A fitted model's guesses (not calculations)

Calculations on the InGaAs (68.75% In)/In0.6875Ga0.3125As0.6875P0.3125 heterojunction grown on In0.5Al0.5As(001) with ML-HSE06 + SOC (remark: this method failed a lab check) yield a valence-band edge of In0.6875Ga0.3125As above that of In0.6875Ga0.3125As0.6875P0.3125 of 0.16 eV.

Calculations on a-InSiAsSe (atomic ratio In:Si:As:Se = 17:18:39:26) with ML-r2SCAN+rVV10 (remark: a learned potential made the glass) yield a modulus of elasticity of 35.1 GPa.

Calculations on Hf2MnZn6 in P-3m1 with ML-DFT (r2SCAN) yield an E_form of -0.17 eV/atom.

Calculations on beryllium substituting for aluminum in InAlN2 in Pna2_1, #33 with an ML model of the study of a defect (r2SCAN, against HSE06's band edges) (remark: further charges may be stable) yield a defect formation energy E_f (E_F at midgap, most favorable chemical potentials) of 2.06 eV.

Calculations on O vacancy in Rb2Li14Pb3O14 in Immm with ML-r2SCAN with HSE06 band edges (remark: further charges may be stable) yield a (+/0) thermodynamic transition level above the valence band edge of 1.91 eV.

With ML-DFT (r2SCAN), we obtain for SrGe on O-terminated diamond(001) an interfacial energy of -3.80 J/m^2.

Calculations on the Ta(110)–Pd2Si(10−11) interface with ML-r2SCAN+rVV10 (remark: this method failed a lab check) yield a reversible work per unit area to separate the interface into two free surfaces of 3.79 J/m^2.

Calculations on a zinc vacancy defect in CaZnTe2 in I-42d, #122 with ML-r2SCAN+rVV10 with HSE06 band edges (remark: further charges may be stable) yield a (0/-) thermodynamic transition level above the valence band edge of 0.72 eV.